crystal	symmetry	system	method	remark	result
Pd3Si2S6	R-3m	(01-12) surface	ML-r2SCAN	-	ionization energy 6.11 eV
CsNiV$_{3}$O$_{9}$	Pnma	-	ML-r2SCAN	-	electronic permittivity 3.96
Sc$_{3}$NbC$_{2}$NBr	Pm$\bar{3}$m	-	ML-r2SCAN	-	estimated band gap 0.00 eV
Ag$_{2}$InSbS$_{4}$	Pmn2$_{1}$	-	ML-DD-r²SCANH with spin-orbit coupling	-	estimated band gap 2.00 eV
Sr3Tl2O6	I4/mmm	(001) surface	ML-r2SCAN	-	surface energy 0.63 J/m2
Ru (10$\bar{1}$0) contact to single-layer SnS	-	-	ML-r²SCAN+rVV10 with HSE06 band edges	this method failed a lab check	electron barrier 0.50 eV
CdSe (0001) contacted by Au$_{2}$Ga	-	-	ML-r²SCAN with HSE06 band edges	this method failed a lab check	electron barrier 0.08 eV
Cr$_{5}$Ru$_{6}$Pt	Immm	-	ML-r2SCAN	-	energy of formation 0.04 eV/atom